an ML model of a learned potential gives amorphous Al42La29Si29 oxide a density ρ of 3.88 g/cm³. an ML model of a learned potential gives a-SiO2-Al2O3-Ta2O5 (molar ratio 71:16.1:12.9) a density ρ of 3.30 g/cm³. an ML model of a learned potential gives a-GeO2-MgO-Y2O3-La2O3 (molar ratio 56.2:31.5:7.9:4.5) a density ρ of 4.13 g/cm³. an ML model of a learned potential gives a-Ga49Se35P16 a density ρ of 4.48 g/cm³.